Crystal & Symmetry & Method & Remark & Predicted band gap [eV] \\
\hline
Er$_{5}$As$_{4}$Se & Immm & ML-HSE & 4f levels left out & 0.00 \\
KHf2Te6 & Amm2 & ML-HSE & - & 0.00 \\
Li$_{4}$VCr$_{3}$Ge$_{6}$O$_{20}$ & P2$_{1}$/m & ML-HSE & - & 2.94 \\
KBeAlBiTeH2 & C2/c & ML-HSE & - & 1.53 \\
CuSc$_{2}$TeS$_{3}$ & R-3m & ML-HSE & - & 0.00 \\
K$_{3}$BaGd$_{3}$P$_{4}$S$_{19}$ & Fdd2 & ML-GW (G0W0@r2SCAN) & - & 4.12 \\
Al$_{3}$AsO$_{3}$ & P4$_{2}$/mcm & ML-HSE & - & 1.71 \\
Ba$_{2}$Si$_{5}$N$_{8}$ & Pmn2$_{1}$ & ML-HSE & - & 4.07 \\
Bi$_{7}$VSe$_{24}$S$_{48}$ & Cm & ML-HSE & - & 1.61 \\
MgIrAs$_{2}$ & Cmcm & ML-HSE & - & 0.00 \\
Na$_{3}$CdOF$_{3}$ & P4/mmm & ML-GW (G0W0@HSE06) & - & 3.35 \\
KNaAgPSe$_{4}$ & P-1 & ML-HSE & - & 2.19 \\
Zn$_{2}$ScO$_{2}$(BO$_{3}$) & Pbam & ML-HSE & - & 4.78 \\
SrSc$_{2}$S$_{3}$ & P-3m1 & ML-HSE & - & 0.00 \\
Ag$_{8}$MgBe$_{15}$In$_{8}$Te$_{32}$ & P-4 & ML-HSEsol & - & 1.84 \\
YNi$_{3}$ & Pmmn & ML-HSE & - & 0.00 \\
Al7O3N5 & R3m & ML-GW (G0W0@r2SCAN) & - & 5.28 \\
Hg2HfWO6 & P21/c & ML-HSE & - & 2.32 \\
LiCdI$_{3}$ & P1 & ML-DD-RSH-CAM with spin-orbit coupling & - & 4.54 \\
CaCdGa$_{2}$Fe$_{2}$O$_{8}$ & P-1 & ML-GW (G0W0@r2SCAN) & - & 3.90 \\
Rb$_{3}$LiMgI$_{6}$ & R-3c & ML-HSE & - & 4.55 \\
Sc$_{5}$Ti$_{5}$S$_{8}$ & I4/m & ML-HSE & - & 0.00 \\
K$_{2}$RbYbCl$_{6}$ & Fm-3m & ML-HSE & - & 3.92 \\
Y3Cu9Al2 & Immm & ML-HSE & - & 0.00 \\